Surrogate-model predictions for known or invented materials:

ML-r2SCAN meta-GGA predicts that the (10-10) face of Mn1 O2 Zr6 in #189 has a vacuum work function of 3.43 eV.
ML-r2SCAN meta-GGA predicts that the Al2O3/crystalline MoRuN2 interface, with 7 interfacial O atoms per nm² (remark: a learned potential made the glass; this method failed a lab check) has a Φ_m,eff of 6.07 eV.
ML-r2SCAN with HSE06 band edges gives Al vacancy in AlN in F-43m (in the growth that favours it most) (remark: further charges may be stable) a formation energy with the Fermi level at midgap of 7.28 eV.
ML-r2SCANh gives zinc tin phosphide in #122 an ε_inf of 9.8.